# Properties predicted by machine learning for known or invented materials (not calculations)

amorphous As22Ge7Te71
functional: an ML model of a learned potential
dens.: 5.46 g/cm^3

non-crystalline SiMgTiSrOx (Si:Mg:Ti:Sr = 51:27:17:5)
functional: an ML model of a learned potential
dens.: 2.81 g/cm^3

amorphous Ge35Sb7Te44Se14
functional: an ML model of a learned potential
dens.: 5.28 g/cm^3

non-crystalline Si-Ta-O-N (cation ratio Si:Ta = 57:43, N/(N+O) = 0.08)
functional: an ML model of a learned potential
dens.: 4.35 g/cm^3

non-crystalline YTaScSiOx (Y:Ta:Sc:Si = 37:31:16:16)
functional: an ML model of a learned potential
dens.: 5.54 g/cm^3

non-crystalline SiAlTiOx (Si:Al:Ti = 74:19:7)
functional: an ML model of a learned potential
dens.: 2.28 g/cm^3

non-crystalline Si–As–Se (5 at.% Si, 23 at.% As and 72 at.% Se)
functional: an ML model of a learned potential
dens.: 4.04 g/cm^3

non-crystalline Si-Y-Al-O-N (cation ratio Si:Y:Al = 88:9:3, N/(N+O) = 0.38)
functional: an ML model of a learned potential
dens.: 2.88 g/cm^3

non-crystalline SiAlLaOx (Si:Al:La = 62:20:18)
functional: an ML model of a learned potential
dens.: 3.10 g/cm^3

non-crystalline silicon scandium oxide (Sc/(Si+Sc) = 0.05)
functional: an ML model of a learned potential
dens.: 2.22 g/cm^3

amorphous As39Si12Se30Te19
functional: an ML model of a learned potential
dens.: 4.22 g/cm^3

non-crystalline Hf–Sb–Te (13 at.% Hf, 26 at.% Sb and 61 at.% Te)
functional: an ML model of a learned potential
dens.: 5.83 g/cm^3

amorphous Ge48Se31Te21
functional: an ML model of a learned potential
dens.: 4.95 g/cm^3

amorphous Y71Al17Si12 oxide
functional: an ML model of a learned potential
dens.: 4.53 g/cm^3

non-crystalline Sb–Te–Se (21 at.% Sb, 62 at.% Te and 17 at.% Se)
functional: an ML model of a learned potential
dens.: 5.79 g/cm^3

non-crystalline LaAlSrSiOx (La:Al:Sr:Si = 56:22:16:6)
functional: an ML model of a learned potential
dens.: 5.10 g/cm^3